amorphous Ga59Sn22Si19 oxide by ML-r2SCAN with HSE06's shift (remark: a learned potential made the glass; this method failed a lab check) → predicted Tauc gap 3.31 eV
a-Al-Si-Y-O (cation ratio Al:Si:Y = 35:33:32) by ML-r2SCAN with HSE06's shift (remark: a learned potential made the glass; this method failed a lab check) → predicted Tauc gap 6.24 eV
a-Ti-Sc-O (cation ratio Ti:Sc = 55:45) by ML-r2SCAN with HSE06's shift (remark: a learned potential made the glass; this method failed a lab check) → predicted Tauc gap 4.25 eV
amorphous titanium-arsenic-tellurium (19 at.% Ti, 6 at.% As and 75 at.% Te) by ML-r2SCAN with HSE06's shift (remark: a learned potential made the glass; this method failed a lab check) → predicted Tauc gap 0.82 eV
amorphous Al52Si40Ti8 oxide by ML-r2SCAN with HSE06's shift (remark: a learned potential made the glass; this method failed a lab check) → predicted Tauc gap 4.45 eV
amorphous indium-antimony-sulfur (16 at.% In, 60 at.% Sb and 24 at.% S) by ML-r2SCAN with HSE06's shift (remark: a learned potential made the glass; this method failed a lab check) → predicted Tauc gap 0.27 eV
amorphous arsenic-tellurium-sulfur (34 at.% As, 31 at.% Te and 35 at.% S) by ML-r2SCAN with HSE06's shift (remark: a learned potential made the glass; this method failed a lab check) → predicted Tauc gap 1.02 eV
a-Hf-Ta-Si-O (cation ratio Hf:Ta:Si = 75:17:8) by ML-r2SCAN with HSE06's shift (remark: a learned potential made the glass; this method failed a lab check) → predicted Tauc gap 5.08 eV